Task: estimate the ML-r2SCAN+rVV10 with HSE06 band edges result for the Td-WTe2/1L BiOI junction (remark: this method failed a lab check).
Answer: electron injection barrier -0.1 eV

Task: estimate the ML-r2SCAN+rVV10 with HSE06 band edges result for the As(0001)/1L SnS junction (remark: this method failed a lab check).
Answer: electron injection barrier 1.2 eV

Task: estimate the ML-r2SCAN+rVV10 with HSE06 band edges result for the Ag(100)/1L MoSi2N4 junction (remark: this method failed a lab check).
Answer: electron injection barrier 0.1 eV

Task: estimate the ML-r2SCAN+rVV10 with HSE06 band edges result for the Cu(100)/1L MoSe2 junction (remark: this method failed a lab check).
Answer: electron injection barrier 0.7 eV

Q: What does ML-r2SCAN+rVV10 with HSE06 band edges give for the Zn(0001)/1L Sb2Te3 junction (remark: this method failed a lab check)?
A: The electron injection barrier is -0.2 eV.

Task: estimate the ML-r2SCAN+rVV10 with HSE06 band edges result for monolayer SnO on PtTe (remark: this method failed a lab check).
Answer: electron injection barrier 2.4 eV

Q: What does ML-r2SCAN+rVV10 with HSE06 band edges give for the Mg(0001)/1L ZrS2 junction (remark: this method failed a lab check)?
A: The electron injection barrier is 0.3 eV.

Task: estimate the ML-r2SCAN+rVV10 with HSE06 band edges result for monolayer GeS on RuO2(110) (remark: this method failed a lab check).
Answer: electron injection barrier 1.5 eV

Q: What does ML-r2SCAN+rVV10 with HSE06 band edges give for the As(0001)/1L GaSe junction (remark: this method failed a lab check)?
A: The electron injection barrier is 1.0 eV.

Task: estimate the ML-r2SCAN+rVV10 with HSE06 band edges result for the Ti2CCl2/1L SnSe2 junction (remark: this method failed a lab check).
Answer: electron injection barrier 0.2 eV

Task: estimate the ML-r2SCAN+rVV10 with HSE06 band edges result for the Cu(100)/1L GaS junction (remark: this method failed a lab check).
Answer: electron injection barrier 0.6 eV

Task: estimate the ML-r2SCAN+rVV10 with HSE06 band edges result for the Au(100)/1L α-In2Se3 (octahedral In down) junction (remark: this method failed a lab check).
Answer: electron injection barrier -0.4 eV

Task: estimate the ML-r2SCAN+rVV10 with HSE06 band edges result for the Hf(10-10)/1L BiOBr junction (remark: this method failed a lab check).
Answer: electron injection barrier -0.7 eV

Q: What does ML-r2SCAN+rVV10 with HSE06 band edges give for the Ga(010)/1L GaSe junction (remark: this method failed a lab check)?
A: The electron injection barrier is 1.0 eV.

Q: What does ML-r2SCAN+rVV10 with HSE06 band edges give for monolayer SnS on TiTe2 (remark: this method failed a lab check)?
A: The electron injection barrier is 1.7 eV.

Task: estimate the ML-r2SCAN+rVV10 with HSE06 band edges result for the PtTe/1L ZrSe2 junction (remark: this method failed a lab check).
Answer: electron injection barrier 0.2 eV

Q: What does ML-r2SCAN+rVV10 with HSE06 band edges give for the Fe(110)/1L ZrSe2 junction (remark: this method failed a lab check)?
A: The electron injection barrier is 0.3 eV.

Q: What does ML-r2SCAN+rVV10 with HSE06 band edges give for the Td-MoTe2/1L ZrSe2 junction (remark: this method failed a lab check)?
A: The electron injection barrier is 0.2 eV.

Q: What does ML-r2SCAN+rVV10 with HSE06 band edges give for the As(01-12)/1L HfS2 junction (remark: this method failed a lab check)?
A: The electron injection barrier is 0.3 eV.

Q: What does ML-r2SCAN+rVV10 with HSE06 band edges give for the 1T-TaS2/1L PtS2 junction (remark: this method failed a lab check)?
A: The electron injection barrier is 1.0 eV.

Task: estimate the ML-r2SCAN+rVV10 with HSE06 band edges result for the Re(10-10)/1L BiOI junction (remark: this method failed a lab check).
Answer: electron injection barrier -0.5 eV

Task: estimate the ML-r2SCAN+rVV10 with HSE06 band edges result for monolayer MoSSe (Se side down) on NbSe2 (remark: this method failed a lab check).
Answer: electron injection barrier 1.7 eV

Task: estimate the ML-r2SCAN+rVV10 with HSE06 band edges result for the ZrSiSe/1L PbI2 junction (remark: this method failed a lab check).
Answer: electron injection barrier 0.7 eV

Task: estimate the ML-r2SCAN+rVV10 with HSE06 band edges result for monolayer BiOBr on VS2 (remark: this method failed a lab check).
Answer: electron injection barrier 0.8 eV